Neural-network predictions for known or invented materials

ML-r2SCAN run on Na5As3C3N3 (space group R-3m, no. 166) finished: cohesive energy = 4.0 eV/atom
ML-r2SCAN run on SrYIr2 (space group Amm2) finished: cohesive energy = 5.6 eV/atom